Estimates for ideal, clean interfaces

According to estimated r2SCAN+rVV10, BeSe (100) grown on SrMg$_2$As$_2$ (0001) has a work of separation of 1.08 J/m². At the estimated r2SCAN+rVV10 level, R-3c Ni3C(01-12) on P-31c Ti6O(10-10) shows a work of separation of 5.66 J/m². According to estimated r2SCAN+rVV10, V$_2$B$_3$ (010) grown on BaZrN$_2$ (001) (remark: this method failed a lab check: work of separation) has a work of separation of 1.9 J/m². At the estimated r2SCAN+rVV10 level, Ti$_5$Si$_3$ (10$\bar{1}$1) grown on Pt$_2$Ge$_3$ (100) shows a work of separation of 3.85 J/m². According to estimated r2SCAN+rVV10, R-3m TlBiTe2(0001) on P-3m1 Ag2BaS2(0001) has a work of separation of 0.55 J/m². According to estimated r2SCAN+rVV10, P-6m2 WC(10-11) on Pm-3m BaSnO3(100) (remark: this method failed a lab check: work of separation) has a work of separation of 2.9 J/m². According to estimated r2SCAN+rVV10, P63/mmc Be(0001) on Pm-3m ThRh3(111) has a work of separation of 4.08 J/m². According to estimated r2SCAN+rVV10, PdTe (10$\bar{1}$0) grown on hexagonal CdS (11$\bar{2}$0) (remark: this method failed a lab check: work of separation) has a work of separation of 0.3 J/m². At the estimated r2SCAN+rVV10 level, V$_3$Ge (110) grown on tetragonal PbTiO$_3$ (100) (remark: this method failed a lab check: work of separation) shows a work of separation of 3.28 J/m². At the estimated r2SCAN+rVV10 level, TiGe$_2$ (111) grown on RbAlF$_4$ (100) (remark: this method failed a lab check: work of separation) shows a work of separation of 0.29 J/m². According to estimated r2SCAN+rVV10, Pm-3m YbHg(110) on Cmcm ZrSi2(010) has a work of separation of 2.35 J/m². According to estimated r2SCAN+rVV10, a Ce (001)/Ga$_2$O$_3$ (100) (β-gallia structure) stack (remark: this method failed a lab check: a work of adhesion's change between two substrates) has a work of separation of 1.56 J/m². At the estimated r2SCAN+rVV10 level, F-43m CdSe(110) on R3c BiAlO3(11-20) shows a work of separation of 0.81 J/m². At the estimated r2SCAN+rVV10 level, TiAl (001) grown on InP (100) (remark: this method failed a lab check: work of separation) shows a work of separation of 3.8 J/m². According to estimated r2SCAN+rVV10, HfW$_2$ (100) grown on Nb (100) has a work of separation of 5.23 J/m². According to estimated r2SCAN+rVV10, SiO$_2$ (001) [P4$_1$2$_1$2] grown on OsSb$_2$ (101) has a work of separation of 1.75 J/m². At the estimated r2SCAN+rVV10 level, Mo$_2$C (101) grown on CsAu (110) (remark: this method failed a lab check: work of separation) shows a work of separation of 1.47 J/m². At the estimated r2SCAN+rVV10 level, Ag$_3$Sn (100) grown on ZnTe (110) (remark: this method failed a lab check: work of separation) shows a work of separation of 0.74 J/m². At the estimated r2SCAN+rVV10 level, R-3c AlF3(10-14) on Pnma P2O5(100) shows a work of separation of 0.87 J/m². At the estimated r2SCAN+rVV10 level, TiRu (100) grown on Li (100) shows a work of separation of 2.56 J/m². At the estimated r2SCAN+rVV10 level, Ru$_2$B$_3$ (10$\bar{1}$2) grown on YbSi$_2$ (11$\bar{2}$0) shows a work of separation of 3.03 J/m². At the estimated r2SCAN+rVV10 level, LaGa$_2$ (10$\bar{1}$1) grown on BaZnF$_4$ (010) (remark: this method failed a lab check: work of separation) shows a work of separation of 0.68 J/m². At the estimated r2SCAN+rVV10 level, Ta$_3$Al$_2$C (100) grown on YB$_2$ (10$\bar{1}$1) shows a work of separation of 4.1 J/m². According to estimated r2SCAN+rVV10, CoPt (101) grown on RbErS$_2$ (10$\bar{1}$4) (remark: this method failed a lab check: work of separation) has a work of separation of 1.25 J/m².